{"compound": "a-As0.23Sb0.2Te0.13Se0.44", "method": "ML-hybrid DFT (HSE06)", "remark": "a learned potential made the glass", "estimated gap without tail states [eV]": 1.78}
{"compound": "a-Al0.76Si0.16Sr0.08O1.54", "method": "ML-hybrid DFT (HSE06)", "remark": "a learned potential made the glass", "estimated gap with tail states [eV]": 5.29}
{"compound": "amorphous Si79Mg15Ti6 oxynitride with 29% N", "method": "ML-DFT (r2SCAN)", "remark": "a learned potential made the glass", "estimated gap with tail states [eV]": 2.29}
{"compound": "a-Cd0.16Se0.67S0.17", "method": "ML-r2SCAN+D3", "remark": "a learned potential made the glass", "estimated gap without tail states [eV]": 1.39}
{"compound": "a-Si0.64Al0.19Mg0.17O1.735", "method": "ML-DFT (r2SCAN)", "remark": "a learned potential made the glass", "estimated gap with tail states [eV]": 4.52}
{"compound": "amorphous La24S56Te20", "method": "ML-hybrid DFT (HSE06)", "remark": "a learned potential made the glass", "estimated gap without tail states [eV]": 2.19}
{"compound": "amorphous silicon titanium yttrium oxynitride (Ti/(Si+Ti+Y) = 0.12, Y/(Si+Ti+Y) = 0.1, N/(N+O) = 0.12)", "method": "ML-hybrid DFT (HSE06)", "remark": "a learned potential made the glass", "estimated gap with tail states [eV]": 3.77}
{"compound": "a-Si0.69Y0.23Ti0.08O1.885", "method": "ML-DFT (r2SCAN)", "remark": "a learned potential made the glass", "estimated gap with tail states [eV]": 3.56}
{"compound": "amorphous Sb16Se5Te79", "method": "ML-r2SCAN+D3", "remark": "a learned potential made the glass", "estimated gap without tail states [eV]": 0.85}
{"compound": "amorphous As14Te46Se40", "method": "ML-r2SCAN+D3", "remark": "a learned potential made the glass", "estimated gap without tail states [eV]": 1.10}
{"compound": "a-Ga0.03Ge0.45Te0.21Se0.31", "method": "ML-r2SCAN+D3", "remark": "a learned potential made the glass", "estimated gap without tail states [eV]": 1.25}
{"compound": "amorphous silicon aluminum lanthanum oxynitride (Al/(Si+Al+La) = 0.27, La/(Si+Al+La) = 0.06, N/(N+O) = 0.28)", "method": "ML-DFT (r2SCAN)", "remark": "a learned potential made the glass", "estimated gap with tail states [eV]": 3.43}
{"compound": "amorphous Ga0.79Ge0.09Sb0.12 alloy", "method": "ML-hybrid DFT (HSE06)", "remark": "a learned potential made the glass", "estimated gap without tail states [eV]": 1.71}
{"compound": "a-Ge0.1As0.52Se0.38", "method": "ML-r2SCAN+D3", "remark": "a learned potential made the glass", "estimated gap without tail states [eV]": 1.51}
{"compound": "amorphous Si55Sr26Ta19 oxide", "method": "ML-hybrid DFT (HSE06)", "remark": "a learned potential made the glass", "estimated gap with tail states [eV]": 5.20}
{"compound": "amorphous Ge28S8As13Se51", "method": "ML-hybrid DFT (HSE06)", "remark": "a learned potential made the glass", "estimated gap without tail states [eV]": 2.15}
{"compound": "amorphous Sc43Al29As28 oxide", "method": "ML-DFT (r2SCAN)", "remark": "a learned potential made the glass", "estimated gap with tail states [eV]": 3.84}
{"compound": "a-Ta0.5Si0.33Y0.17O2.165", "method": "ML-DFT (r2SCAN)", "remark": "a learned potential made the glass", "estimated gap with tail states [eV]": 3.88}
{"compound": "a-La0.32Si0.29Al0.28Ti0.11O1.7", "method": "ML-hybrid DFT (HSE06)", "remark": "a learned potential made the glass", "estimated gap with tail states [eV]": 4.99}
{"compound": "amorphous Mg54Si37La9 oxide", "method": "ML-DFT (r2SCAN)", "remark": "a learned potential made the glass", "estimated gap with tail states [eV]": 4.22}
{"compound": "a-Ga0.11Se0.28S0.61", "method": "ML-r2SCAN+D3", "remark": "a learned potential made the glass", "estimated gap without tail states [eV]": 1.60}
{"compound": "amorphous Ge8Bi92", "method": "ML-r2SCAN+D3", "remark": "a learned potential made the glass", "estimated gap without tail states [eV]": 1.29}
{"compound": "amorphous Al50Mg32Ag18 oxide", "method": "ML-DFT (r2SCAN)", "remark": "a learned potential made the glass", "estimated gap with tail states [eV]": 2.98}
{"compound": "a-Ga0.14Ge0.02Sb0.18Se0.66", "method": "ML-r2SCAN+D3", "remark": "a learned potential made the glass", "estimated gap without tail states [eV]": 1.25}
{"compound": "a-Ti0.7Si0.3O2", "method": "ML-hybrid DFT (HSE06)", "remark": "a learned potential made the glass", "estimated gap with tail states [eV]": 4.11}
{"compound": "amorphous Sb48Al36Ta16 oxide", "method": "ML-DFT (r2SCAN)", "remark": "a learned potential made the glass", "estimated gap with tail states [eV]": 3.02}
{"compound": "a-Ge0.17Si0.08Se0.52S0.23", "method": "ML-r2SCAN+D3", "remark": "a learned potential made the glass", "estimated gap without tail states [eV]": 2.00}
{"compound": "a-Al0.23Ge0.31S0.46", "method": "ML-r2SCAN+D3", "remark": "a learned potential made the glass", "estimated gap without tail states [eV]": 1.93}
{"compound": "a-Mg0.69Al0.25Ti0.06O1.185", "method": "ML-DFT (r2SCAN)", "remark": "a learned potential made the glass", "estimated gap with tail states [eV]": 3.44}
{"compound": "amorphous As35Si12Te53", "method": "ML-r2SCAN+D3", "remark": "a learned potential made the glass", "estimated gap without tail states [eV]": 1.13}
{"compound": "amorphous silicon tantalum strontium oxynitride (Ta/(Si+Ta+Sr) = 0.18, Sr/(Si+Ta+Sr) = 0.17, N/(N+O) = 0.35)", "method": "ML-hybrid DFT (HSE06)", "remark": "a learned potential made the glass", "estimated gap with tail states [eV]": 3.61}
{"compound": "amorphous magnesium silicon yttrium oxynitride (Si/(Mg+Si+Y) = 0.45, Y/(Mg+Si+Y) = 0.07, N/(N+O) = 0.09)", "method": "ML-hybrid DFT (HSE06)", "remark": "a learned potential made the glass", "estimated gap with tail states [eV]": 4.69}